Approximate values from a learned model for possibly hypothetical materials.

According to ML-r²SCAN with HSE06 band edges, S vacancy in MgHfS3 (Pnma) (remark: further charges may be stable) has a (+/0) level relative to the valence band maximum of 2.2 eV.
At the ML-r²SCAN+U level, Pu2CdK3O9 (Cm, monoclinic) shows an effective hole mass of 8 m_0.
According to ML-r²SCAN+rVV10, glassy 67.5SiO2–29.1Sc2O3–3.3B2O3 (mol%) (remark: a learned potential made the glass) has an elastic modulus of 85 GPa.
At the ML-r²SCAN+U, with HSE06's ε∞ level, Li6Si2O7 (R-3) shows a total (electronic + ionic) dielectric constant of 7.
According to ML-r²SCAN, C15 Pt2Y(110) has an E_vac − E_F of 4.0 eV.
At the ML-r²SCAN level, NiCo2Fe8 (C2/m, monoclinic) shows an ω_p of 5.9 eV.
According to ML-r²SCAN+rVV10 with HSE06 band edges, gallium telluride monolayer/chromium(110) (remark: this method failed a lab check) has an n-type barrier height of 0.6 eV.
At the ML-r²SCAN level, PdTi3C (Cmcm, orthorhombic) shows a ρ(300 K) of 57 μΩ·cm.
At the ML-r²SCAN level, Ir2Pt3Zn4 (C2/m) shows a formation energy of -0.3 eV atom⁻¹.
According to ML-r²SCAN, AlH10C12N15 (R-3c, rhombohedral) has an ion-clamped dielectric constant (r²SCAN) of 2.5.
According to ML-r²SCAN, melt-quenched amorphous Fe68Ta24Ge8 (remark: a learned potential made the glass; the modulus is about 15% above a fully relaxed glass's) has an elastic modulus of 148 GPa.
According to ML-r²SCAN, ZrAl4P4 (I4/m, tetragonal) has an intraband plasma energy at the r2SCAN level of 3.5 eV.
According to ML-r²SCAN+U, ZrMnBa2O6 (Fm-3m, cubic) has a bulk elastic modulus of 170 GPa.
At the ML-r²SCAN with HSE06 band edges level, Mg vacancy in CaMg(TeO3)2 (P21/c) (remark: further charges may be stable) shows a (0/-) level relative to the valence band maximum of 0.9 eV.
According to ML-r²SCAN, Ca and Si on each other's sites in Ca9In10Si12O48 (F222) (charge: 0) has a formation energy of a pair of neighbouring anti-site defects of 4.4 eV.
At the ML-r²SCAN level, Ir3B2(10-14) (R-3c, rhombohedral) shows an E_vac − E_F of 5.3 eV.
At the ML model of the study of a defect (r²SCAN+rVV10, against HSE06's band edges) level, a Se substitutional on I in ZnI2 (P-3m1, trigonal) (remark: further charges may be stable) shows a formation energy of the defect with the Fermi level at mid-gap, under growth conditions that favour it of 0.6 eV.
At the ML-r²SCAN+D3 level, glassy Ge45Ga12Te35S8 (remark: a learned potential made the glass) shows an energy of formation per atom of -0.1 eV atom⁻¹.
At the ML model of a dielectric-dependent hybrid + spin-orbit coupling level, a BiAlO3/barium titanate heterostructure, pseudomorphic on Ba0.5Sr0.5TiO3(001) (remark: this method failed a lab check) shows an E_c(second layer) - E_c(first layer) of 0.1 eV.
At the ML-r²SCAN+rVV10 with HSE06 band edges level, a titanium diboride (10-12) contact on magnesium oxide (100), lattice match 2 (remark: this method failed a lab check) shows an n-type barrier height of 2.4 eV.
At the ML-r²SCAN+rVV10 level, a neutral Te monovacancy in GaMg2LiTe4 (I-42m, tetragonal) (at the Te-rich extreme) shows a defect formation enthalpy ΔH_f of 3.1 eV.
According to ML-r²SCAN with hybrid band edges, amorphous Pr0.5Si0.5O0.39N0.91 on 4H-SiC (remark: a learned potential made the glass; this method failed a lab check; 4f levels left out) has an E_c(insulator) - E_c(semiconductor) of 0.5 eV.
According to ML-HSE06 + spin-orbit coupling, In0.5625Al0.25Ga0.1875As/AlSb on GaSb(110) (remark: this method failed a lab check) has an E_c(second layer) - E_c(first layer) of 1.2 eV.
At the ML-r²SCAN+rVV10 level, germanium selenide monolayer/nickel disilicide (111) shows an unrelaxed separation energy per unit area of 1.1 J/m².
According to ML-r²SCAN, Pr2SnBi6Se19 (R32) has an effective hole mass of 1.2 m_0.
At the ML-HSE level, Al11Si6 (I-4, tetragonal) shows a formation energy of 0.1 eV atom⁻¹.
According to ML-r²SCAN+rVV10, O8H20I4N2Pb (P2_1/c, monoclinic) has an effective hole mass of 1.1 m_0.
At the ML model of a learned potential level, glassy As19S17Si19Te32Se13 shows a density of 3.8 g/cm^3.
According to ML-r²SCAN+U and HSE06, FeCoP4O12 (R3m, rhombohedral) has a total (electronic + ionic) dielectric constant of 6.0.
At the ML-r²SCAN level, La2CdSe4 (P2/m, monoclinic) shows a formation energy of -1.8 eV atom⁻¹.
At the ML-r²SCAN+rVV10 level, tetragonal germanium dioxide (110) with a beryllium sulfide (110) overlayer (remark: this method failed a lab check) shows a work of separation per unit area of 0.6 J/m².
At the ML-r²SCAN level, Mg3Sr2Si4 (C2/m, monoclinic) (remark: without LO-TO splitting) shows a highest-frequency Γ mode without LO–TO splitting of 415 cm-1.